According to an ML model of a dielectric-dependent hybrid+SOC, CaSnO3/LaGa0.25Sc0.75O3 on KTaO3(001) (remark: this method failed a lab check) has a VBO (CaSnO₃ relative to LaGa₀.₂₅Sc₀.₇₅O₃) of -0.84 eV.
At the ML model of a dielectric-dependent hybrid+SOC level, a SrHfO₃/LaAl₀.₇₅Y₀.₂₅O₃ heterostructure, (001) orientation, at the in-plane lattice constant of SrTiO₃ (remark: this method failed a lab check) shows a VBO (SrHfO₃ relative to LaAl₀.₇₅Y₀.₂₅O₃) of -0.41 eV.
According to an ML model of a dielectric-dependent hybrid+SOC, a CaSnO₃/PbSnO₃ heterostructure, (001) orientation, at the in-plane lattice constant of LaScO₃ (remark: this method failed a lab check) has a VBO (CaSnO₃ relative to PbSnO₃) of -1.23 eV.
At the ML model of a dielectric-dependent hybrid+SOC level, a CaZrO₃/KTa₀.₂₅Nb₀.₇₅O₃ heterostructure, (001) orientation, at the in-plane lattice constant of SrTiO₃ (remark: this method failed a lab check) shows a VBO (CaZrO₃ relative to KTa₀.₂₅Nb₀.₇₅O₃) of -0.24 eV.